Estimates, from a fitted model

ML-estimated Debye temperature [kelvins]
LiZn2InS4: 313
Cu7Rh: 331
V0.27Ta0.73 (space group No. 229): 257
Sc0.04Pt0.96: 241
HfGeBi: 266
HoRu2Al2: 314
LuISi: 179
Ca2ScAs3H4O13: 446
TbNiSnC: 319
Se7W2.95Cr0.05: 209
TaTe0.2Se1.8: 190
Ir2Si2Nb: 297
Si3YbO6: 488
CrSnTe3 (space group No. 148): 183
YbGaPd2: 206
TiPt3P: 252